Mg4Si2O7(CoH2)(OH) (space group Cm, no. 8) by ML-DFT-HSE06 => estimated VBM–CBM gap 4.42 eV
Cs3La2NpSe6 (space group C2/m, no. 12) by ML-DFT-HSE06 => estimated VBM–CBM gap 2.02 eV